amorphous As0.46Se0.28Hf0.26 by ML-r2SCAN with HSE06's shift (remark: a learned potential made the glass; this method failed a lab check) → predicted Tauc gap 1.7 eV
amorphous Te0.48Ge0.32Ga0.2 by ML-r2SCAN with HSE06's shift (remark: a learned potential made the glass; this method failed a lab check) → predicted Tauc gap 0.6 eV
amorphous Al0.42La0.31Hf0.27O1.64 by ML-r2SCAN with HSE06's shift (remark: a learned potential made the glass; this method failed a lab check) → predicted Tauc gap 5.8 eV
amorphous boron aluminum magnesium silicon oxynitride (Al/(B+Al+Mg+Si) = 0.24, Mg/(B+Al+Mg+Si) = 0.1, Si/(B+Al+Mg+Si) = 0.04, N/(N+O) = 0.39) by ML-r2SCAN with HSE06's shift (remark: a learned potential made the glass; this method failed a lab check) → predicted Tauc gap 5.1 eV
amorphous Co39Al32Mg29 oxynitride with 44% N by ML-r2SCAN with HSE06's shift (remark: a learned potential made the glass; this method failed a lab check) → predicted Tauc gap 3.3 eV
amorphous zirconium hafnium oxide (Hf/(Zr+Hf) = 0.18) by ML-r2SCAN with HSE06's shift (remark: a learned potential made the glass; this method failed a lab check) → predicted Tauc gap 5.1 eV
amorphous Sc0.52B0.4Ba0.08O1.46 by ML-r2SCAN with HSE06's shift (remark: a learned potential made the glass; this method failed a lab check) → predicted Tauc gap 5.8 eV
amorphous Si0.52B0.3Zr0.18O1.85 by ML-r2SCAN with HSE06's shift (remark: a learned potential made the glass; this method failed a lab check) → predicted Tauc gap 6.0 eV
amorphous Hf0.5Si0.35Al0.15O1.93 by ML-r2SCAN with HSE06's shift (remark: a learned potential made the glass; this method failed a lab check) → predicted Tauc gap 5.9 eV
amorphous Mo94Y6 oxynitride with 42% N by ML-r2SCAN with HSE06's shift (remark: a learned potential made the glass; this method failed a lab check) → predicted Tauc gap 2.9 eV
amorphous Na78La22 oxide by ML-r2SCAN with HSE06's shift (remark: a learned potential made the glass; this method failed a lab check) → predicted Tauc gap 3.5 eV
amorphous Nb45Ta34Hf21 oxide by ML-r2SCAN with HSE06's shift (remark: a learned potential made the glass; this method failed a lab check) → predicted Tauc gap 4.3 eV
amorphous Si57P43 oxynitride with 50% N by ML-r2SCAN with HSE06's shift (remark: a learned potential made the glass; this method failed a lab check) → predicted Tauc gap 5.2 eV
amorphous In0.51Mg0.49O1.25 by ML-r2SCAN with HSE06's shift (remark: a learned potential made the glass; this method failed a lab check) → predicted Tauc gap 2.6 eV
amorphous Ta0.87Sr0.1Zr0.03O2.33 by ML-r2SCAN with HSE06's shift (remark: a learned potential made the glass; this method failed a lab check) → predicted Tauc gap 4.7 eV
amorphous Si70Al24Zn6 oxide by ML-r2SCAN with HSE06's shift (remark: a learned potential made the glass; this method failed a lab check) → predicted Tauc gap 6.0 eV